| Crystal | Space group | Case | Method | Remark | Result |
|---|---|---|---|---|---|
| ZnGaAlO4 | Imma | F interstitial (F_i) | an ML model of the study of a defect (r2SCAN, against HSE06's band edges) | further charges may be stable | defect's formation energy in mid-gap, under the growth that favours it 3.87 eV |
| Ti6Co6OsAl | R-3m | (0001) slab | ML-r2SCAN meta-GGA | - | surface energy 2.61 J/m2 |